CaIn (space group P6_3/mmc, hexagonal) / ML-DFT-r2SCAN / plasma frequency: 2.51 eV
Mg3CoAg2 (space group P-3m1) / ML-DFT-r2SCAN / plasma frequency: 4.89 eV